Surrogate-model predictions

* Fm-3m DyH2(111) on Pm-3m TiRe(100): estimated r²SCAN+rVV10 work of separation 2.93 J m-2
* monoclinic Ta2Te3 (20-1)/hexagonal yttrium disilicide (11-20): estimated r²SCAN+rVV10 work of separation 0.53 J m-2
* cubic Laves phase YPt2 (111)/monoclinic niobium pentoxide (100): estimated r²SCAN+rVV10 (remark: this method failed a lab check: work of separation) work of separation 2.19 J m-2
* Fm-3m LiBr(110) on Ia-3 La2O3(110): estimated r²SCAN+rVV10 work of separation 0.93 J m-2
* Fm-3m Co(111) on Pnma Fe3C(010): estimated r²SCAN+rVV10 work of separation 5.21 J m-2
* Pt(001) on ZrN(001) (rock salt structure): estimated r²SCAN+rVV10 (remark: this method has passed no lab check, and failed one on pairs that react) work of separation 3.96 J m-2
* B2 NdCd (100)/bcc chromium (110): estimated r²SCAN+rVV10 work of separation 2.69 J m-2
* face-centered cubic gold (110)/orthorhombic vanadium monoboride (001): estimated r²SCAN+rVV10 work of separation 3.75 J m-2
* hexagonal ruthenium (10-10)/tetragonal hafnium dihydride (112): estimated r²SCAN+rVV10 work of separation 3.82 J m-2
* face-centered cubic palladium (100)/cubic zinc selenide (110): estimated r²SCAN+rVV10 (remark: this method failed a lab check: work of separation) work of separation 1.88 J m-2
* fcc copper (110)/cubic strontium selenide (100): estimated r²SCAN+rVV10 (remark: this method failed a lab check: work of separation) work of separation 0.99 J m-2
* rhombohedral barium titanate (11-20)/tetragonal barium molybdate (001): estimated r²SCAN+rVV10 work of separation 0.84 J m-2
* orthorhombic LaRh (001)/tetragonal Ta2Se (001): estimated r²SCAN+rVV10 work of separation 1.07 J m-2
* C2/m Ta2Te3(20-1) on P4/mbm Nb3Si2(100): estimated r²SCAN+rVV10 work of separation 1.73 J m-2
* tetragonal yttrium tetraboride (100)/hexagonal holmium (10-10): estimated r²SCAN+rVV10 work of separation 2.98 J m-2
* body-centered cubic potassium (110)/orthorhombic tungsten diphosphide (111): estimated r²SCAN+rVV10 work of separation 1.11 J m-2